Surrogate-model predictions for real and hypothetical materials:

When Al$_{2}$O$_{3}$ covered by SiNb is calculated with ML-DFT (r2SCAN) (remark: a learned potential made the glass; this method failed a lab check), the EWF is 4.1 eV.